Surrogate-model predictions for possibly hypothetical materials (not first-principles results):

[ML-r²SCAN] cadmium yttrium niobium oxide (Cd2YNbO6) (Pc): phonon cutoff frequency = 766 cm⁻¹
[ML-r²SCAN] Be8Hg2PdSeS11 (P-1): phonon cutoff frequency = 643 cm⁻¹